Learned estimates of DFT results for real and hypothetical materials (not simulated directly).

ML-r2SCAN+rVV10 run on fluorite-structured NiSi2(111)–Pt3Sn(111) interface (remark: this method failed a lab check) finished: interfacial cleavage energy = 2.94 J/m2
ML-r2SCAN run on IrScSeS2 in Pnma finished: B0 = 107 GPa
ML-r2SCAN+rVV10 run on non-crystalline Zr0.56Y0.39Mg0.05O1.755 (remark: a learned potential made the glass) finished: mass density = 5.31 g/cm^3
ML-r2SCAN with HSE06's shift run on non-crystalline P37Se37Te26 (remark: a learned potential made the glass; this method failed a lab check) finished: predicted band gap energy by the Tauc method = 1.04 eV
ML-r2SCAN run on amorphous Sb19Ge10Se57Si14 (remark: a learned potential made the glass) finished: static dielectric constant = 12.8
ML-r2SCAN run on TaYO2 in P63/mmc, (10-12) facet finished: work function Φ = 3.28 eV
ML-r2SCAN+rVV10 with HSE06 band edges run on cubic Cu(110) contact on rhombohedral NaLuS2(10-14), lattice match 2 (remark: this method failed a lab check) finished: Schottky barrier Φn = 0.75 eV
ML-r2SCAN+U and HSE06 run on V3Ba2O8 in Pba2 finished: optical dielectric constant = 3.81
ML-r2SCAN run on scandium(III) fluoride in Cmcm, at 300 K finished: lattice thermal conductivity without isotope scattering = 5.5 W/m-K
ML-r2SCAN+rVV10 with HSE06 band edges run on film of tetragonal Sr3Ti2O7(001) on trigonal Te(10-10) finished: band offset VBM(Sr3Ti2O7) − VBM(Te) = -1.43 eV
ML-r2SCAN+rVV10 run on rock salt-structured ZrC(001)–Pt(001) interface (remark: this method failed a lab check) finished: interfacial cleavage energy = 3.69 J/m2
ML-r2SCAN run on Cu2SnO2 in P-43m, at 300 K finished: lattice thermal conductivity without isotope scattering = 1.56 W/m-K
ML-r2SCAN run on a-Co39Fe55Zr6 (remark: a learned potential made the glass) finished: ΔEf = 0.04 eV atom⁻¹
ML-r2SCAN+D4 run on orthorhombic lithium selenogallate finished: κL (avg., isotopically pure, 300 K, r2SCAN-BTE) = 8.2 W/m-K
ML-r2SCAN run on Ba5CaCd4Te7Se3 in P21/c finished: effective mass of electrons = 0.37 m0
ML-r2SCAN run on Ag2Mg4Ba in P42/mnm finished: predicted VBM–CBM gap = 0.00 eV
ML-r2SCAN run on crystalline Pt3Mo/amorphous Al2O3 gate stack, with 4.5 interfacial O atoms per nm² (remark: a learned potential made the glass) finished: work of adhesion Wad for rigid separation = 2.08 J/m2
ML-r2SCAN run on YCuRh2 in P4/nmm, (001) surface finished: work function Φ = 4.06 eV
ML-r2SCAN run on a-Ca7Fe60Ni14P19 (remark: a learned potential made the glass) finished: mass density = 6.47 g/cm^3
ML-r2SCAN run on crystalline Hf3PtN4/amorphous ZrO2 gate stack (remark: a learned potential made the glass; this method failed a lab check) finished: effective work function = 3.97 eV
ML-r2SCAN+rVV10 run on ML MoS2 supported on ZrSiTe finished: work of adhesion W_adh for rigid separation = 0.29 J/m2
ML-r2SCAN with HSE06's shift run on non-crystalline SiBaAlOxNy (Si:Ba:Al = 49:47:4, O:N = 70:30) (remark: a learned potential made the glass; this method failed a lab check) finished: predicted band gap energy by the Tauc method = 4.08 eV
ML-r2SCAN+rVV10 run on SbTe3 in Cmcm, (041) facet finished: work function Φ = 4.77 eV
ML-r2SCAN with HSE06 band edges run on YAu on BAs(110) (remark: this method failed a lab check) finished: Schottky barrier Φn = 1.49 eV